Surrogate-model predictions

Compound  Space group  System  Method  Remark  Result
In2O3  Ia-3  niobium hopping via vacancies, bixbyite, on In's site, paired with a vacancy of In, charge -1  ML-predicted r2SCAN  -  migration barrier 3.03 eV
bulk 2H-WSe2  -  Ti on W's site next to interstitial Cl  ML-estimated HSE06  shallow levels aren't counted  0/-1 ionization level above the VBM 0.31 eV
SiC  F-43m  P migration by the interstitial mechanism, 3C, charge 0  estimated r2SCAN  -  activation energy for migration 1.6 eV
monoclinic ZrO2  -  nearest-neighbor pair of substitutional C on the O sublattice and Be at a Zr site  surrogate HSE06  shallow levels aren't counted  thermodynamic charge transition level (+6/+4) from the valence band 0.51 eV
rhombohedral perovskite LaAlO3  -  single Zn atom replacing La and Hf on the La sublattice side by side  ML-HSE06  shallow levels aren't counted  ε(+2/+1) − E_V 0.3 eV
Hf0.5Zr0.5O2 in hafnia's polar orthorhombic form, with Hf and Zr in alternate (001) planes  -  Si in interstitial configuration in charge state +2  ML-predicted r2SCAN  -  kinetic barrier to long-range diffusion 1.64 eV
polar orthorhombic HfO2  -  P on the O site next to interstitial O  ML-estimated HSE06  shallow levels aren't counted  transition level for +1/-1 relative to the VBM 3.09 eV
zinc-blende GaP  -  Re at a Ga site beside a Re atom occupying a Ga site  surrogate HSE06  -  E_B (neutral) 0.52 eV
zinc-blende GaAs  -  1NN complex of the Cr_i defect with Ga on the As sublattice  ML-predicted HSE06  shallow levels aren't counted  thermodynamic 0/-1 level above the valence band 0.99 eV
wurtzite GaN  P63mc  single Zn atom replacing Ga immediately neighbouring an extra Mn atom between lattice sites  surrogate HSE06  -  Fermi-level-dependent binding energy at the valence band's top 1.93 eV
MgO  Fm-3m  C migration by the interstitial mechanism, rock-salt, charge -2  ML-estimated r2SCAN  -  activation energy for migration 2.14 eV
Al2O3  R-3c  Si_O + V_O complex [0], corundum  surrogate r2SCAN  -  long-range migration barrier 3.43 eV
GeO2  -  +5 state of Sb_i, α-quartz  estimated r2SCAN  -  long-range migration barrier 1.71 eV
α-SnO  -  single N atom replacing O next to Cd occupying one Sn site  ML-HSE06  shallow levels aren't counted  energy of the 0/-1 transition above the valence band top 0.26 eV
wurtzite ZnO  -  nearest-neighbor pair of potassium replacing a zinc atom and carbon substituting for oxygen  ML-predicted HSE06  -  Fermi-level-dependent binding energy at the conduction band's bottom -0.52 eV
CuAu-I ordered InGaAs2  -  nearest-neighbour pair of interstitial Ni and Ge substituting for Ga, an ordered alloy  ML-HSE06  -  binding energy of the pair in charge state +1 0.08 eV
2H-MoS2  P63/mmc  rhenium at a molybdenum site paired with a fluorine interstitial  surrogate HSE06  -  binding energy at E_F = the valence band's top 0.35 eV
bixbyite Y2O3  -  B on Y's site next to interstitial Ni  surrogate HSE06  shallow levels aren't counted  E(-1/-2) − E_VBM 5 eV
diamond  -  Bi-on-C substitution in the first coordination shell of one Li atom in an interstitial position  ML-HSE06  shallow levels aren't counted  +1/0 level, VBM-referenced 2.37 eV
α-quartz SiO2  P3221  one Be atom in an interstitial position adjacent to Sn on the Si sublattice  ML-HSE06  -  binding energy (positive if they attract) (between neutral defects) 2.16 eV
Si  Fd-3m  interstitial tungsten diffusion, diamond-cubic, charge -1  surrogate HSE06  -  hopping barrier for long-range diffusion 1.6 eV
h-BN  -  C_B-Ti_B pair  ML-estimated HSE06  -  binding energy (Fermi level at the valence band's top) -0.61 eV
ZnSe  -  +2 state of interstitially diffusing Sn, zinc-blende  estimated r2SCAN  -  kinetic barrier to long-range diffusion 0.98 eV
zinc-blende InP  -  complex of Si at an In site and an O_i interstitial  ML-predicted HSE06  -  binding energy for E_F pinned at mid-gap 0.45 eV